Calculated results with some random noise added

[approximate HSE06] ferroelectric orthorhombic HfO2, carbon on the oxygen site next to strontium substituting for hafnium: binding energy (positive if they attract) (C_O(+1) + Sr_Hf(-2) → C_O–Sr_Hf(-1)) = 1.49 eV
[approximate HSE06] α-Al2O3, N on O's site next to Y on Al's site: energy released by the reaction N_O(-1) + Y_Al(0) → N_O–Y_Al(-1) = -0.1 eV
[approximate HSE06] HfZrO4 (space group Pc), complex of a Zr vacancy and interstitial H, an ordered alloy (remark: v_Zr can rearrange into a lower defect): pair binding energy at total charge -3 = 2.23 eV
[approximate HSE06] β-Ga2O3, Fe substituting for Ga directly beside the S-on-O substitution: complex binding energy with E_F at mid-gap = 0.03 eV
[approximate HSE06] 4H-SiC, vacant Si site beside a vacancy on the C site (remark: v_Si can rearrange into a lower defect): binding energy (positive if they attract) (Fermi level at mid-gap) = 4.06 eV